Estimates, from a fitted model

Each compound, then its ML-estimated thermal conductivity [W m⁻¹ K⁻¹]
CuAl0.5Ga0.5S2 is 3.46
CoGaS is 8.3
PrCo4As12 is 3.73
Si2Al2O7 is 9.7
Al0.94Ga0.06N is 38.4
Yb4Sn3O9F6 is 3.70
RbYF4 is 2.52
Rb9In13Se24 is 0.93
Cd0.8Sr0.2F2 [Fm-3m, no. 225] is 1.60
TmGaAs is 10.9
BaBiFS3Zn [P4/nmm] is 0.69
CeSb3Pt is 1.83
AgSmSn is 2.24
Pb0.77Sn0.23S is 0.66
Na2AgP is 1.54
Nb0.6C0.4 [Fd-3m, no. 227] is 30.6
AsNiTi is 5.3
HoAsSe [Pnma, no. 62] is 1.90
Sr5Ga2P6 is 1.64
In0.41Yb1.59Si2O7 is 3.87
SrGd2Si3O10 is 2.01
K6AlSb3 is 0.78
Ga0.9Cu0.45Al0.1Te2Ag0.5 is 1.63
lithium tetrathioantimonate (Li3SbS4) is 3.66
Ca3.23Nd0.77Bi3 [I-43d, no. 220] is 1.08
BaH4SeO6 is 1.12
BaPtCl4 is 0.97
NiC2S2(OF)6 is 2.28
Zn5GaAlTe8 [F-43m] is 3.31
YLiSO is 4.89
copper antimony ditelluride (CuSbTe2) is 3.47
Ge3As2 is 6.7